Machine-learning estimates for possibly hypothetical materials (not calculations)

With ML-r2SCAN, we obtain for BaTaGe3 (P63/mmc) a colour CIELAB (L*) of 76.2.

With ML-r2SCAN, we obtain for GeNd₂Pt₃Zn₄ (P4/mmm) a colour CIELAB (L*) of 79.3.

With ML-r2SCAN, we obtain for Mg₇Ni₂Sc₃ (R3̄m) a colour CIELAB (L*) of 77.2.

Calculations on Ge₂OSc₄ (I4/mmm) with ML-r2SCAN yield a colour CIELAB (L*) of 71.5.

With ML-r2SCAN, we obtain for Ag₁₂Ca₆La₂SiSn₃ (Pmm2) a colour CIELAB (L*) of 78.7.

With ML-r2SCAN+rVV10, we obtain for AuBaSrZn (R3m) a colour CIELAB (L*) of 85.2.

Calculations on Ir₂S₈Sc₄SiY₆ (R3m) with ML-r2SCAN yield a colour CIELAB (L*) of 64.5.

With ML-r2SCAN, we obtain for Ti2ZrRu5B2 (P-42m) a colour CIELAB (L*) of 79.8.

Calculations on Hf4Ge2N (P42/m) with ML-r2SCAN yield a colour CIELAB (L*) of 74.2.

With ML-r2SCAN, we obtain for Ge₅InV₃ (P6/mmm) a colour CIELAB (L*) of 77.1.

Calculations on NiSi₂Sr₂ (C2/m) with ML-r2SCAN yield a colour CIELAB (L*) of 70.3.

Calculations on IrMgRh₄ (C2/c) with ML-r2SCAN yield a colour CIELAB (L*) of 88.8.

Calculations on Ba₈Co₃FeSi₄ (R3̄m) with ML-r2SCAN+rVV10 yield a colour CIELAB (L*) of 70.5.

Calculations on InLa₂Pd₄Si₃ (P4̄m2) with ML-r2SCAN yield a colour CIELAB (L*) of 76.1.

With ML-r2SCAN, we obtain for Mg₂Pd₂Zr (Cmmm) a colour CIELAB (L*) of 80.2.

With ML-r2SCAN, we obtain for HgPrZr (P6̄2m) a colour CIELAB (L*) of 80.2.

Calculations on Ac₄AlSe₃ (R3̄m) with ML-r2SCAN yield a colour CIELAB (L*) of 64.4.

With ML-r2SCAN, we obtain for NiSiSr₂ (R3m) a colour CIELAB (L*) of 77.1.

With ML-r2SCAN, we obtain for As₂BaMn₂Y (P3̄m1) a colour CIELAB (L*) of 66.2.

With ML-r2SCAN, we obtain for Ge₂In₄Sc₂Si₃Sn (P2₁/m) a colour CIELAB (L*) of 85.2.

Calculations on ErPtSn (P6̄2m) with ML-r2SCAN yield a colour CIELAB (L*) of 76.1.

With ML-r2SCAN, we obtain for NbZnZr₂ (P4/mmm) a colour CIELAB (L*) of 77.0.

With ML-r2SCAN, we obtain for AuCo₃Sn₄ (Pmma) a colour CIELAB (L*) of 76.3.

With ML-r2SCAN, we obtain for Mo₃Ta (P4/nmm) a colour CIELAB (L*) of 80.7.

Calculations on CaHfLi2Ge2 (P-3m1) with ML-r2SCAN yield a colour CIELAB (L*) of 75.1.

Calculations on BiGa₃Pt₄Sr₂ (P4̄m2) with ML-r2SCAN yield a colour CIELAB (L*) of 83.8.

With ML-r2SCAN, we obtain for Co₁₂GeNiO₁₆Ti₂ (Cm) a colour CIELAB (L*) of 59.5.

Calculations on Co₃Ru₂Zn₄ (C2/m) with ML-r2SCAN yield a colour CIELAB (L*) of 81.5.

With ML-r2SCAN, we obtain for Bi₂Cu₃N₃Sc₈ (P1) a colour CIELAB (L*) of 70.9.

Calculations on GeHf₂Ti (P4/mmm) with ML-r2SCAN yield a colour CIELAB (L*) of 76.9.

Calculations on Cu₄SrY (Immm) with ML-r2SCAN yield a colour CIELAB (L*) of 80.3.

Calculations on AgCuIrRh (R3m) with ML-r2SCAN yield a colour CIELAB (L*) of 85.9.